Estimated by a model fitted to DFT

| crystal | space group | system | method | migration barrier [eV] |
|---|---|---|---|---|
| θ-aluminum(III) oxide | C2/m, #12 | vacancy-mediated W diffusion on the Al sublattice, neutral charge state | estimated HSE06 | 3.29 |
| cuprite red copper oxide | Pn-3m, #224 | migration of the Mn interstitial, 2+ charge state | estimated r2SCAN | 0.5 |